Estimates for ideal, clean interfaces

VRh3(100) grown on silver zinc tin sulfide (103) | ML-predicted r2SCAN+rVV10 (remark: this method failed a lab check: work of separation) | work per unit area to separate the interface into two free surfaces 3.16 J/m2
terbium monotelluride (100) grown on cesium oxide (0001) | ML-predicted r2SCAN+rVV10 (remark: this method failed a lab check: work of separation) | work per unit area to separate the interface into two free surfaces 0.32 J/m2
Pm-3m VRh3(100) on I-42m Cu2CdGeTe4(001) | ML-predicted r2SCAN+rVV10 (remark: this method failed a lab check: work of separation) | work per unit area to separate the interface into two free surfaces 2.85 J/m2
silver cobalt oxide (10-10) grown on copper gallium oxide (01-12) | ML-predicted r2SCAN+rVV10 | work per unit area to separate the interface into two free surfaces 1.41 J/m2
Ba2ZnSb2(010) grown on t-ZrO2(001) | ML-predicted r2SCAN+rVV10 | work per unit area to separate the interface into two free surfaces 0.75 J/m2
ThGe(100) grown on lanthanum oxytelluride (103) | ML-predicted r2SCAN+rVV10 (remark: this method failed a lab check: work of separation) | work per unit area to separate the interface into two free surfaces 1.43 J/m2
P63/mmc CrSb(10-10) on Pnnm RuSb2(010) | ML-predicted r2SCAN+rVV10 (remark: this method failed a lab check: work of separation) | work per unit area to separate the interface into two free surfaces 1.41 J/m2
TmTl(111) grown on zirconium diboride (10-11) | ML-predicted r2SCAN+rVV10 | work per unit area to separate the interface into two free surfaces 2.51 J/m2
dihafnium silicide (101) grown on Cu3Al(001) | ML-predicted r2SCAN+rVV10 | work per unit area to separate the interface into two free surfaces 3.41 J/m2
Pnma PtSi(101) on Cmcm ZrSi2(021) | ML-predicted r2SCAN+rVV10 | work per unit area to separate the interface into two free surfaces 2.87 J/m2
boron suboxide (0001) grown on strontium dialuminate (100) | ML-predicted r2SCAN+rVV10 | work per unit area to separate the interface into two free surfaces 1.58 J/m2
I4/mmm TiAl3(001) on Pbcn FeAl3Si2(001) | ML-predicted r2SCAN+rVV10 | work per unit area to separate the interface into two free surfaces 3.53 J/m2
Fm-3m Al(100) on P63/mmc Tc(0001) | ML-predicted r2SCAN+rVV10 | work per unit area to separate the interface into two free surfaces 4.21 J/m2
pentatantalum trisilicide (110) grown on indium arsenide (110) | ML-predicted r2SCAN+rVV10 (remark: this method failed a lab check: work of separation) | work per unit area to separate the interface into two free surfaces 2.39 J/m2
cobalt distannide (101) grown on SrMg2N2(0001) | ML-predicted r2SCAN+rVV10 (remark: this method failed a lab check: work of separation) | work per unit area to separate the interface into two free surfaces 0.91 J/m2
titanium disilicide (021) (Cmcm) grown on Si3Ge(112) [diamond structure (110)] | ML-predicted r2SCAN+rVV10 (remark: this method failed a lab check: work of separation) | work per unit area to separate the interface into two free surfaces 2.13 J/m2